Surrogate-model predictions

With ML-predicted HSE06, we obtain for N on the Ge site next to a Ni_i interstitial in diamond-cubic Ge [Fd-3m] a neutral binding energy of 0.56 eV. Calculations on the Sb-on-Si substitution immediately neighbouring one Nb atom in place of a host Si atom in α-quartz SiO2 with surrogate HSE06 yield a fixed-charge binding energy (q = +1) of 0.44 eV. With ML-estimated HSE06, we obtain for Be on Al's site next to Ca on Al's site in α-Al2O3 a binding energy of the complex formed via Be_Al(-1) + Ca_Al(-1) → Be_Al–Ca_Al(-2) of -0.29 eV. With ML-r2SCAN, we obtain for the -4 state of Ca_Y + V_Y complex in YOF (rhombohedral) a diffusion barrier of 2.87 eV. Calculations on a single Cu interstitial and substitutional Li on the La site side by side in rhombohedral LaAlO3 with ML-estimated HSE06 yield a complex binding energy with E_F at the valence band's top of 1.05 eV. With estimated HSE06, we obtain for the first-neighbour pair formed by an extra Cu atom between lattice sites and one Li atom in place of a host Mg atom in B1 MgO (remark: shallow levels aren't counted) a transition level below conduction band (+1/0) of 3.51 eV. With surrogate HSE06, we obtain for the N_As-Na_i complex in zinc-blende GaAs [F-43m] a binding energy (attraction positive) for N_As(0) + Na_i(+1) + 2 e⁻ → N_As–Na_i(-1) of 0.13 eV. With ML-estimated HSE06, we obtain for a complex of Lu replacing a Hf atom and Sr substituting for Hf in polar orthorhombic HfO2 a binding energy (positive if they attract) (Lu_Hf(-1) + Sr_Hf(0) → Lu_Hf–Sr_Hf(-1)) of 0.22 eV. With ML-HSE06, we obtain for the nearest-neighbour pair of Nb at a site normally held by Si and P on the Si sublattice in beta-Si3N4 [P63/m] an energy released by the reaction Nb_Si(0) + P_Si(-1) → Nb_Si–P_Si(-1) of 1.27 eV. With ML-estimated HSE06, we obtain for Mo substituting for Ga and Cu at an interstitial site on neighbouring sites in β-Ga2O3 (remark: shallow levels aren't counted) a (+2/+1) level measured from the valence band maximum of 2.75 eV. Calculations on the nearest-neighbour pair of Cr at an interstitial site and Si substituting for C in 4H-SiC with surrogate HSE06 yield a charge-neutral pair binding energy of 0.6 eV. Calculations on the Ti_Si-Li_i complex in diamond cubic Si [Fd-3m] with estimated HSE06 yield a binding energy in the neutral charge state of 0.17 eV. Calculations on substitutional aluminum on the tungsten sublattice paired with iodine substituting for selenium in 2H-WSe2 with ML-predicted HSE06 (remark: shallow levels aren't counted) yield a transition level for 0/-1 relative to the VBM of 0.14 eV. With estimated HSE06, we obtain for Te migration by the interstitial mechanism in ZrO2 [P42/nmc] (tetragonal, charge -2) a long-range migration barrier of 1.29 eV. Calculations on B on In's site next to Li on In's site in zinc-blende InP with ML-predicted HSE06 yield a charge-conserving binding energy for B_In(0) + Li_In(-1) → B_In–Li_In(-1) of 0.14 eV. Calculations on Sn substituting for In directly beside Be on the In sublattice in InGaZnO4 [P2/m] (an ordered alloy) with surrogate HSE06 yield a E_B (neutral) of 2.57 eV. With surrogate HSE06, we obtain for the Si vacancy in the first coordination shell of Ba substituting for Hf in hafnon, HfSiO4 a binding energy (positive if they attract) (between neutral defects) of 2.68 eV. Calculations on a complex of Hf replacing a B atom and Si at a B site in zinc-blende BN with ML-estimated HSE06 yield a binding energy of the +1 complex of 0.35 eV. Calculations on Ta_int in the +2 charge state in bixbyite Sc2O3 with ML-predicted r2SCAN yield an activation energy for migration of 2.24 eV. Calculations on a nearest-neighbor pair of S substituting for O and Al on the In site in bixbyite In2O3 [Ia-3] with ML-HSE06 yield a neutral-state association energy of 0.32 eV. With ML-predicted HSE06, we obtain for a zinc vacancy beside an O_S substitution in zinc-blende ZnS (remark: shallow levels aren't counted) a transition level below conduction band (+1/0) of 3.09 eV. With ML-HSE06, we obtain for In on Sn's site next to P on Sn's site in rutile SnO2 [P42/mnm] a reaction energy gain for In_Sn(-1) + P_Sn(+1) → In_Sn–P_Sn(0) of 0.68 eV. With estimated HSE06, we obtain for the 1NN complex of Cd at a site normally held by La with Sr at a site normally held by La in hexagonal La2O3 [P-3m1] a binding energy for Cd_La(-3) + Sr_La(-1) → Cd_La–Sr_La(-4) of -0.18 eV. With ML-estimated r2SCAN, we obtain for Mn interstitial in charge state +2 in GaSb (zinc-blende) a kinetic barrier to long-range diffusion of 0.6 eV. Calculations on a complex of a P_C substitution and palladium on the carbon site in C [Fd-3m] with surrogate HSE06 yield a pair binding energy for a Fermi level at the conduction band's bottom of 2.41 eV. With ML-HSE06, we obtain for the Fe_Zn-S_O complex in wurtzite ZnO a binding energy (positive if they attract) (Fermi level at the valence band's top) of -0.06 eV. With ML-r2SCAN, we obtain for Fe_int^+3 in ZnSe [F-43m] (zinc-blende) a migration enthalpy of 0.86 eV. With ML-predicted HSE06, we obtain for Na on Ti's site next to interstitial C in tetragonal SrTiO3 [I4/mcm] a binding energy for all-neutral constituents of 5.46 eV. With ML-estimated r2SCAN, we obtain for the La interstitial, q = +3 in ZrSiO4 (zircon-type) a migration energy of 0.61 eV. With estimated r2SCAN, we obtain for the +3 state of substitutional F on the As sublattice diffusing with a As vacancy in AlAs (zinc-blende) an energy barrier for diffusion (excluding formation) of 2.37 eV. With estimated HSE06, we obtain for Mo atom at an interstitial site [+2] in WS2 (bulk 2H) a migration barrier of 1.22 eV. Calculations on a pair made of vanadium on the Ge site and Be at an interstitial site in zinc blende GeSi [F4̄3m, cubic] (alloy with ordered site occupancy) with ML-HSE06 yield an E_bind (positive means attraction) for vanadium_Ge⁺ + Beᵢ⁰ → (vanadium_Ge–Beᵢ)⁺ of 0.96 eV.